Output of a DFT surrogate for possibly hypothetical materials (not calculations).

When ML ZrSe$_3$ in contact with Re(10$\bar{1}$0) is calculated with ML-r2SCAN+rVV10, the unrelaxed work of separation is 3.6 J/m².